Estimates, from a fitted model

Columns: ML-estimated highest phonon frequency [cm⁻¹]; ML-estimated modulus of compression [gigapascals]
Eu0.96Sr0.04Cu1.76As2 | 215 62
CsCr(CO3)2 | 1551 45
Br11Si4 | 508 7.5
MnSe6Y2Zn | 262 57
FFeGeSr | 325 70
Ba2WO6H4 | 2607 46
AgCr2K3O8 | 935 34
Bi5Nb2.4V0.6O15 | 911 67
Li4Se6 | 347 26
Cd2O4Pd | 601 160
ClMoO4 | 1017 20
MgSn7P10 | 362 53
Ga3SbAs2 | 260 68
Al3Ba2Nb3O14 | 1000 90
AuSe0.09S1.91 | 421 33
K2LiSc0.98Sn0.02F6 | 521 46
AgAsBr6 | 252 14
Ho0.96Sc0.04B2 | 711 170
CeFeNO [P4/nmm, #129] | 646 130
Fe1.85O3Ti0.15 | 700 200
Rb2NaSc0.86Cr0.14F6 | 517 46
Cu2FeO6Sb | 703 160
Cd0.91Mn0.09Se [P63mc, #186] | 221 52
ScTaO4 | 848 200
CaSn0.53Pt0.47O3 | 706 170
K6Ir3Br20Cl2 | 266 14
SrLaFeCuO5.44S0.05 | 696 120
Cs2PdSi2 [P-3m1, #164] | 657 21
CeScS3 | 357 90
Fe2Ge2O7 | 887 120
NdS0.97Se0.03I | 280 34
Ge3O14RuY4 | 840 170